At the ML-r²SCAN with HSE06's shift level, (Y2O3)0.73(Nb2O5)0.27 glass (remark: a learned potential made the glass; this method failed a lab check) shows a predicted Tauc-plot optical bandgap of 4.58 eV. According to ML-r²SCAN with HSE06's shift, amorphous Zr57La43 oxide (remark: a learned potential made the glass; this method failed a lab check) has a predicted Tauc-plot optical bandgap of 5.20 eV. According to ML-r²SCAN with HSE06's shift, (Al2O3)0.274(SrO)0.535(SiO2)0.191 glass (remark: a learned potential made the glass; this method failed a lab check) has a predicted Tauc-plot optical bandgap of 5.34 eV. According to ML-r²SCAN with HSE06's shift, amorphous As21Ge27S52 (remark: a learned potential made the glass; this method failed a lab check) has a predicted Tauc-plot optical bandgap of 1.71 eV. At the ML-r²SCAN with HSE06's shift level, amorphous As7Sb70S23 (remark: a learned potential made the glass; this method failed a lab check) shows a predicted Tauc-plot optical bandgap of 0.33 eV. At the ML-r²SCAN with HSE06's shift level, Hf0.83Sc0.17O0.766N0.766 glass (remark: a learned potential made the glass; this method failed a lab check) shows a predicted Tauc-plot optical bandgap of 3.21 eV. According to ML-r²SCAN with HSE06's shift, amorphous Ti95La5 oxynitride with 38% N (remark: a learned potential made the glass; this method failed a lab check) has a predicted Tauc-plot optical bandgap of 3.03 eV. At the ML-r²SCAN with HSE06's shift level, Ga6Te50Se44 glass (remark: a learned potential made the glass; this method failed a lab check) shows a predicted Tauc-plot optical bandgap of 0.71 eV.